compound  space group  functional  remark  highest optical phonon frequency at Γ [1/cm]
YFeO$_3$  Pnma  ML-r²SCAN+U  without LO-TO splitting  654
WCrF$_6$  P-42$_1$m  ML-r²SCAN+U  without LO-TO splitting  650
Y(SeO3)F  Cmm2  ML-HSE  without LO-TO splitting  874
V$_2$W$_3$O$_{14}$  P2$_1$/c  ML-r²SCAN+U  without LO-TO splitting  1092
Ti8Al3GaO2  P-3m1  ML-r²SCAN  without LO-TO splitting  525
CaCuIn$_7$O$_{14}$H$_5$  R3m  ML-r²SCAN  without LO-TO splitting  3061
Be$_2$AlP$_5$  I-4  ML-r²SCAN  without LO-TO splitting  600
Be$_3$Si$_2$O$_7$  P2$_1$  ML-r²SCAN  without LO-TO splitting  1137
Ru$_2$NiGe  F-43m  ML-r²SCAN  without LO-TO splitting  233
LaBe$_3$H$_9$  P1  ML-r²SCAN  without LO-TO splitting  2095
Tl2RuF6  C2/m  ML-r²SCAN  without LO-TO splitting  584
Rb$_6$ICl$_5$  C2/m  ML-r²SCAN+rVV10  without LO-TO splitting  162
ordered Na$_{0.5}$K$_{0.5}$S$_3$  Cc  ML-r²SCAN  without LO-TO splitting  510
Ga$_2$SnGe$_3$Pd$_{15}$  I4/mmm  ML-r²SCAN  without LO-TO splitting  237
samarium gallium garnet (Sm$_3$Ga$_5$O$_{12}$)  -  ML-r²SCAN  without LO-TO splitting  731
Pb2ZrO6  P42/mnm  ML-PBEsol+U  without LO-TO splitting  698